Estimates for ideal, clean interfaces

NdTe(100) [Fm3̄m]/AuSn(101̄1) [P6₃/mmc] / surrogate r2SCAN+rVV10 / work of separation 1.43 J/m²
Cr₂AlC(0001) [P6₃/mmc]/RuP₂(001) [Pnnm] / surrogate r2SCAN+rVV10 (remark: this method failed a lab check: work of separation) / work of separation 4.6 J/m²
Zr₃Te(110) [I4̄]/SrZnO₂(001) [Pnma] / surrogate r2SCAN+rVV10 (remark: this method failed a lab check: work of separation) / work of separation 3.04 J/m²
BaMg₂Sb₂(0001) [P3̄m1]/MgNb₂O₆(100) [Pbcn] / surrogate r2SCAN+rVV10 / work of separation 1.55 J/m²
MgAu(110) [Pm3̄m]/TbVO₄(100) [I4₁/amd] / surrogate r2SCAN+rVV10 (remark: this method failed a lab check: work of separation) / work of separation 0.98 J/m²
I41/amd Sn(101) on I-42d CuInS2(101) / surrogate r2SCAN+rVV10 (remark: this method failed a lab check: work of separation) / work of separation 0.77 J/m²
Cu₃Sn(100) [Pmmn]/Cu(111) [Fm3̄m] / surrogate r2SCAN+rVV10 / work of separation 2.72 J/m²
AgBr(110) [Fm3̄m]/AlF₃(101̄4) [R3̄c] / surrogate r2SCAN+rVV10 / work of separation 0.46 J/m²
P-3m1 Ag2F(01-11) on I4/mmm Na2HgO2(001) / surrogate r2SCAN+rVV10 (remark: this method failed a lab check: work of separation) / work of separation 0.47 J/m²
C(0001) [P6₃/mmc]/Hf(101̄0) [P6₃/mmc] / surrogate r2SCAN+rVV10 / work of separation 1.2 J/m²
film of Ce(001) on rock salt-type NaCl(110) / surrogate r2SCAN+rVV10 (remark: this method failed a lab check: a work of adhesion's change between two substrates) / work of separation 0.64 J/m²
R-3m NaHF2(01-12) on P-31m CdAs2O6(10-12) / surrogate r2SCAN+rVV10 / work of separation 0.81 J/m²
Ba₃SnO(110) [Pm3̄m]/Zr₅Te₄(100) [I4/m] / surrogate r2SCAN+rVV10 / work of separation 0.55 J/m²
Pm-3m YB6(111) on P63/mmc Pt2B(10-10) / surrogate r2SCAN+rVV10 / work of separation 2.61 J/m²
NbGe₂(101̄0) [P6₂22]/Ti₃B₄(001) [Immm] / surrogate r2SCAN+rVV10 / work of separation 3.18 J/m²
Na(100) [Im3̄m]/MnPd(110) [P4/mmm] / surrogate r2SCAN+rVV10 / work of separation 1.37 J/m²